# Machine-learning estimates for materials that may not exist (not simulated directly)

Calculations on cubic K2NaScF6 (space group Fm-3m, No. 225) with ML-r²SCAN yield a rate of change of the band gap with pressure of 45 meV/GPa.

With ML-r²SCAN+rVV10, we obtain for tetragonal Mg30MnTiO32 (space group P4/mmm, No. 123) a rate of change of the band gap with pressure of 29 meV/GPa.

With ML-r²SCAN, we obtain for monoclinic Cs3Y3(PO4)4 (space group C2/c, No. 15) a rate of change of the band gap with pressure of 78 meV/GPa.

With ML-r²SCAN+rVV10, we obtain for MnGa2SeS3 (space group P1) a rate of change of the band gap with pressure of -3 meV/GPa.

Calculations on triclinic MgS2O7 (space group P-1, No. 2) with ML-r²SCAN yield a rate of change of the band gap with pressure of 94 meV/GPa.

Calculations on hexagonal FrMgF3 (space group P6_3/mmc, No. 194) with ML-r²SCAN yield a rate of change of the band gap with pressure of 147 meV/GPa.

Calculations on triclinic Mn2GaSeTe2 (space group P1, No. 1) with ML-r²SCAN yield a rate of change of the band gap with pressure of -56 meV/GPa.

Calculations on monoclinic Y9Al2In14Fe3O42 (space group P2_1, No. 4) with ML-r²SCAN+U+rVV10 yield a rate of change of the band gap with pressure of 8 meV/GPa.